Estimates for ideal, clean interfaces

## LiPd(0001) (P-6m2) on Cu<sub>3</sub>Al(100) (Pmmn)
surrogate r2SCAN+rVV10 results
work of interfacial separation: 3.18 J m⁻²

## Y<sub>2</sub>C(10-14) (R-3m) on LuNiSb(110) (F-43m)
surrogate r2SCAN+rVV10 results
remark: this method failed a lab check: work of separation
work of interfacial separation: 1.84 J m⁻²

## Ta<sub>3</sub>B<sub>2</sub>(100) (P4/mbm) on TiIr<sub>3</sub>(110) (Pm-3m)
surrogate r2SCAN+rVV10 results
work of interfacial separation: 6.18 J m⁻²

## FeAl<sub>6</sub>(001) (Cmcm) on Ag<sub>2</sub>F(01-11) (P-3m1)
surrogate r2SCAN+rVV10 results
work of interfacial separation: 2.28 J m⁻²

## LaRh<sub>2</sub>(110) (Fd-3m) on Ca<sub>3</sub>SiO(001) (Pnma)
surrogate r2SCAN+rVV10 results
remark: this method failed a lab check: work of separation
work of interfacial separation: 1.88 J m⁻²

## PtCoO<sub>2</sub>(01-12) (R-3m) on Zr<sub>3</sub>Al<sub>3</sub>C<sub>5</sub>(0001) (P6<sub>3</sub>/mmc)
surrogate r2SCAN+rVV10 results
work of interfacial separation: 3.18 J m⁻²

## BaMoO<sub>3</sub>(111) (Pm-3m) on CaPdF<sub>6</sub>(01-12) (R-3)
surrogate r2SCAN+rVV10 results
remark: this method failed a lab check: work of separation
work of interfacial separation: 4.73 J m⁻²

## P2/c MgWO4(010) on P63/mmc InSe(0001)
surrogate r2SCAN+rVV10 results
work of interfacial separation: 0.25 J m⁻²